Surrogate-model predictions

When a complex of a missing Zr atom and a Co atom at an interstitial site in monoclinic ZrO2 (P21/c) is calculated with surrogate HSE06, the stabilization energy of the pair in v_Zr(-3) + Co_i(+2) → v_Zr–Co_i(-1) is 4.26 eV. When substitutional indium on the magnesium sublattice paired with substitutional scandium on the magnesium sublattice in periclase (MgO) is calculated with estimated HSE06, the binding energy (positive if they attract) (between neutral defects) is 0.4 eV. When the first-neighbour pair formed by an empty O lattice site and P on the O sublattice in hexagonal La2O3 is calculated with ML-estimated HSE06, the binding energy (positive if they attract) (P_O(+5) + v_O(+2) → P_O–v_O(+7)) is -0.8 eV. When a complex of an Y_Hf substitution and a beryllium interstitial in Hf0.5Zr0.5O2 in hafnia's polar orthorhombic form, with Hf and Zr in alternate (001) planes is calculated with ML-predicted HSE06, the defect-pair binding energy for Y_Hf(-1) + Be_i(0) → Y_Hf–Be_i(-1) is 0.2 eV. When a complex of the Ni interstitial and a single Li atom replacing Ga at nearest-neighbour separation in wurtzite GaN is calculated with ML-predicted HSE06, the binding energy (positive if they attract) (Fermi level at mid-gap) is 2.56 eV. We ran surrogate HSE06 on the nearest-neighbour configuration of the H interstitial and As at a site normally held by N in β-Si3N4 and found that its complex binding energy for total charge +1 is 0.37 eV. When a Si_As substitution next to interstitial Cr in zinc-blende BAs is calculated with surrogate HSE06, the binding energy (positive if they attract) (Si_As(-1) + Cr_i(+1) → Si_As–Cr_i(0)) is 0.82 eV. When the 1NN complex of one Cl atom in an interstitial position with Ag substituting for Si in silicon is calculated with estimated HSE06, the binding energy (positive if they attract) (Ag_Si(-1) + Cl_i(+1) → Ag_Si–Cl_i(0)) is 1.28 eV. We ran estimated HSE06 on the B_Zn-Cu_Zn complex in wurtzite ZnO (P63mc) and found that its fixed-charge binding energy for B_Zn(+1) + Cu_Zn(0) + e⁻ → B_Zn–Cu_Zn(0) is 0.51 eV. When the nearest-neighbour configuration of W at a site normally held by Al and the Cu interstitial in zinc-blende AlAs (F-43m) is calculated with ML-HSE06, the binding energy (positive if they attract) (between neutral defects) is 1.09 eV. When interstitial Na directly beside the Cl_i defect in anatase TiO2 is calculated with ML-estimated HSE06, the pair binding energy (Cl_i(+1) + Na_i(+1) → Cl_i–Na_i(+2)) is 0.09 eV. When the nearest-neighbour configuration of Ag occupying one Si site and interstitial Be in SiGe, ordered as zinc blende (the real alloy is random) is calculated with ML-predicted HSE06, the binding energy of the pair in charge state +1 is 1.23 eV.